Q: What does ML-r2SCAN+rVV10 give for Ag2AlY2Na4HCl14 in R3?
A: The electron effective mass m* is 1.18 m_0.